Estimated by a model fitted to DFT

GeO2 (space group P42/mnm), Fe(i), q = +1, rutile by ML-r2SCAN → migration barrier 0.33 eV
CaF2 (space group Fm-3m), zirconium migration by the interstitial mechanism, fluorite-type, charge +4 by ML-estimated r2SCAN → long-range migration barrier 2.92 eV